According to ML-r²SCAN+rVV10, the Ni(111)/ScB₂(101̄1) interface (remark: this method failed a lab check) has a W_sep of 3.90 J/m².
According to ML-DD-RSH-CAM with spin-orbit coupling, Li2SmScTe4 [R-3m] (remark: 4f levels left out) has a predicted bandgap energy of 1.31 eV.
At the ML-r²SCAN+rVV10 with HSE06 band edges level, a tellurium antisite on the indium site in In₂SiTe [I4̄2d] (remark: further charges may be stable) shows an ε(0/−) − E_v of 0.56 eV.
At the ML-HSE06 + spin-orbit coupling level, a HgCdTe (Hg content 43.75%)/CdMgTe (Cd content 68.75%) heterostructure, pseudomorphic on GaSb(001) (remark: this method failed a lab check) shows a conduction band offset (Cd₀.₆₈₇₅Mg₀.₃₁₂₅Te relative to Hg₀.₄₃₇₅Cd₀.₅₆₂₅Te) of 0.83 eV.
At the ML-r²SCAN+rVV10 with HSE06 band edges level, a nitrogen-on-selenium substitution in HgZnSe₂ [Pna2₁] (remark: further charges may be stable) shows an ε(0/−) − E_v of 0.03 eV.
At the ML-r²SCAN+rVV10 level, C₈H₁₀Cl₂O₂Ru [P1̄] (remark: without LO-TO splitting) shows a highest-frequency Γ mode without LO–TO splitting of 3210 cm-1.
According to an ML model of a learned potential, glassy Si₀.₅₄Al₀.₄₆O₀.₉N₀.₅₈ has a density of 2.81 g/cm3.
At the ML-DFT (PBEsol) level, the (001) surface of Ti6Fe5Ru [Immm] shows a γ_surf of 2.96 J/m².
At the ML-DFT (r2SCAN) level, Na₄Mg₃ZnH₁₂ [P1̄] shows an electron band mass of 0.49 m_e.
At the ML-r²SCAN+rVV10 level, Mg8AgAl2 [Immm] shows a compression modulus of 49.0 GPa.
At the ML-DFT (r2SCAN) level, Sm₃O₄At [P4/mmm] shows an effective mass of holes of 0.85 m_e.
According to ML-r²SCAN+rVV10, glassy Nb₂O₅-TiO₂-ZrO₂-SrO (molar ratio 48.1:20.7:19.3:11.9) (remark: a learned potential made the glass) has an E of 80 GPa.